# Output of a DFT surrogate for known or invented materials

* YTeAt (Pmmn): ML-r²SCAN + spin-orbit coupling valence-band spin-splitting coefficient α 0.0000 eV Å
* Sr3Hf2O7 (100) (I4/mmm, No. 139): ML-DFT-r2SCAN predicted forbidden gap width at the crystal surface 3.49 eV
* Li4HgI6 (P4/mnc): ML-r²SCAN+rVV10 ∂Eg/∂p -63 meV/GPa
* Al2GeO4 (Pc, No. 7): ML-DFT-r2SCAN zero-point vibrational energy (ZPVE) 82 meV/atom